ML-HSE06 + SOC predicts that Si0.53125Ge0.46875/Si0.78125Ge0.21875 on Ge(001) (remark: this method failed a lab check) has a VBO (Si<sub>0.53125</sub>Ge<sub>0.46875</sub> relative to Si<sub>0.78125</sub>Ge<sub>0.21875</sub>) of 0.11 eV.